These calculated values have been blurred a little, so none is exact

{"compound": "β-Ga2O3", "system": "titanium at a gallium site paired with zinc replacing a gallium atom", "method": "approximate HSE06", "transition level above valence band (+1/0) [eV]": 0.66}
{"compound": "diamond cubic Si", "space_group": "Fd-3m", "system": "Sb_Si-N_i pair", "method": "approximate HSE06", "+2/+1 thermodynamic level (from VBM) [eV]": -0.24}
{"compound": "monoclinic ZrO2", "system": "C-on-O substitution next to C substituting for O", "method": "approximate HSE06", "remark": "C_O–C_O(+6) may not be converged; a level of C_O–C_O may be missing", "+6/+4 level relative to the VBM [eV]": 1.77}
{"compound": "rock-salt MgO", "system": "V_O defect with Na substituting for Mg as its nearest neighbour", "method": "approximate HSE06", "E(+1/0) − E_VBM [eV]": 3.07}
{"compound": "diamond (C)", "system": "O on the C sublattice paired with As occupying one C site at nearest-neighbour distance", "method": "approximate HSE06", "remark": "As_C–O_C(0) has rearranged away from the named sites; As_C–O_C(-1) is lower with its parts further apart", "ε(0/-1) − E_V [eV]": 3.53}
{"compound": "HfZrO4", "space_group": "Pc", "system": "O vacancy immediately neighbouring a single C atom replacing O, an ordered alloy", "method": "approximate HSE06", "transition level above valence band (-2/-4) [eV]": 5.64}
{"compound": "monoclinic HfO2", "system": "interstitial nitrogen", "method": "approximate HSE06", "remark": "N_i can rearrange into a lower defect", "+1/0 thermodynamic level (from VBM) [eV]": 2.45}
{"compound": "rutile GeO2", "space_group": "P42/mnm", "system": "complex of a N_O substitution and substitutional N on the O sublattice", "method": "approximate HSE06", "transition level above valence band (+3/+2) [eV]": 1.42}